ML-HSE06 gives NiRuCrO4 in Imma, No. 74 a high-frequency dielectric constant ε_∞ of 6.13.